Machine-learning estimates (not first-principles results).

Compound, Space group, System, Theory, Formation energy [eV]
Zr2FeN, P63/mmc, "neutral N vacancy, N-rich", ML-DFT (r2SCAN), 4.07
Al2S4Zn, C2/m, "neutral missing S atom (VS), in the sulfur-rich limit", ML-r²SCAN+rVV10, 3.22
strontium metaantimonate (SrSb2O6), P-31m, "neutral missing Sr atom (VSr), in the strontium-rich limit", ML-DFT (r2SCAN), 13.21
Mg2SnTa2O8, C2/c, "neutral O vacancy, O-rich", ML-DFT (r2SCAN), 5.77
Al4S7Zn, Pmn21, "neutral missing S atom (VS), in the sulfur-rich limit", ML-r²SCAN+rVV10, 3.05
BiO6Sr2V, R-3m, "neutral missing vanadium atom (Va(V)), in the vanadium-rich limit", ML-r²SCAN+U, 11.65
Al2NiO8Zr3, R-3m, "neutral missing O atom (VO), in the oxygen-rich limit", ML-DFT (r2SCAN), 5.87
Hf3Nb4O24ScTl8, Pm-3m, "neutral missing O atom (VO), in the oxygen-rich limit", ML-DFT (r2SCAN), 0.16
BiCuLiSiTe4, I-4, "neutral missing Li atom (VLi), in the lithium-rich limit", ML-r²SCAN+rVV10, 1.43
HgIr2SSe3Sn, Cm, "neutral missing Ir atom (VIr), in the iridium-rich limit", ML-r²SCAN+rVV10, 1.07
DyCuO3, Pbcm, "neutral Dy vacancy, Dy-rich", ML-DFT (r2SCAN), 14.11
Ba2CaPb2Sn4, C2/m, "neutral missing Sn atom (VSn), in the tin-rich limit", ML-DFT (r2SCAN), 0.64
CrRuV2, P4/mmm, "neutral missing Ru atom (Va(Ru)), in the ruthenium-rich limit", ML-DFT (r2SCAN), 3.16
YZr2Pt2AuSb4, I-42d, "neutral Zr vacancy, Zr-rich", ML-DFT (r2SCAN), 4.01
In5S5Se, P-3m1, "neutral missing S atom (VS), in the sulfur-rich limit", ML-DFT (r2SCAN), 1.78
Ca3Ta3VN8, R-3m, "neutral V vacancy, V-rich", ML-DFT (r2SCAN), 4.79